Estimates for ideal, clean interfaces

ML-estimated r2SCAN+rVV10 run on hexagonal ThNi2 (10-10)/hexagonal Sr (10-11) interface finished: work of separation = 2.47 J/m²
ML-estimated r2SCAN+rVV10 run on P3121 BeF2(10-11) on P3121 Se(10-10) finished: work of separation = 0.26 J/m²
ML-estimated r2SCAN+rVV10 run on tetragonal Zr2Ni (211)/cubic YbHg (110) interface finished: work of separation = 2.39 J/m²
ML-estimated r2SCAN+rVV10 run on trigonal CaMg2Sb2 (0001)/rhombohedral BaSiF6 (11-20) interface finished: work of separation = 0.49 J/m²
ML-estimated r2SCAN+rVV10 run on orthorhombic TiSi (001)/tetragonal TiGa3 (001) interface finished: work of separation = 2.98 J/m²
ML-estimated r2SCAN+rVV10 run on cubic NbIr3 (110)/rhombohedral Y6WO12 (11-20) interface (remark: this method failed a lab check: work of separation) finished: work of separation = 1.76 J/m²
ML-estimated r2SCAN+rVV10 run on cubic InP (111)B/rhombohedral Sb2TeSe2 (0001) interface finished: work of separation = 0.34 J/m²
ML-estimated r2SCAN+rVV10 run on orthorhombic Ta3S2 (010)/hexagonal NiAs (10-11) interface finished: work of separation = 0.91 J/m²
ML-estimated r2SCAN+rVV10 run on trigonal BaMg2P2 (0001)/hexagonal TlInS2 (0001) interface finished: work of separation = 0.31 J/m²
ML-estimated r2SCAN+rVV10 run on Pm-3m YMg(100) on Pnma CaTiO3(010) (remark: this method failed a lab check: work of separation) finished: work of separation = 3.61 J/m²
ML-estimated r2SCAN+rVV10 run on orthorhombic ZrGe (001)/orthorhombic YGe (010) interface finished: work of separation = 2.12 J/m²
ML-estimated r2SCAN+rVV10 run on cubic MgSe (100)/rhombohedral BiI3 (0001) interface finished: work of separation = 0.24 J/m²